Crystal	Functional	Remark	Result
film of C2/m alumina (100) on P4/nmm thulium oxyiodide (001)	ML-r2SCAN+rVV10 with HSE06 band edges	4f levels left out	valence band offset Ev(Al2O3) − Ev(TmOI) -1.3 eV
I4/mmm OsAl2(001) on P63mc CdO(10-10)	ML-r2SCAN+rVV10 with HSE06 band edges	-	valence band offset Ev(OsAl2) − Ev(CdO) 1.4 eV
film of P-43m copper niobium selenide (110) on P4mm barium titanate (110)	ML-r2SCAN+rVV10 with HSE06 band edges	-	valence band offset Ev(Cu3NbSe4) − Ev(BaTiO3) 2.2 eV
P-3m1 BaMg2Bi2(10-11) on F-43m BP(110)	ML-r2SCAN+rVV10 with HSE06 band edges	-	valence band offset Ev(BaMg2Bi2) − Ev(BP) 1.1 eV